formula  space group  method  remark  result
bilayer ZrTeS  -  ML-r²SCAN+rVV10  this method failed a lab check  work of separation 0.28 J m-2
a-Se₆₀Sb₂₅Te₁₅  -  ML-r²SCAN+rVV10  a learned potential made the glass  modulus of elasticity 19 GPa
Y₄Au₂Pd  R3̄m, rhombohedral  ML-r²SCAN, quasi-harmonic to first order  -  r2SCAN-calculated average linear thermal expansivity at room temperature 12 ppm/°C
KPtOCl4  P21/c  ML-r²SCAN+U+rVV10  -  E_f -1.0 eV atom⁻¹